At the ML-r2SCAN level, the (114) surface of Ba4Bi3CuO12 (space group I4/mmm) shows a surface energy per unit area of 0.77 J m⁻².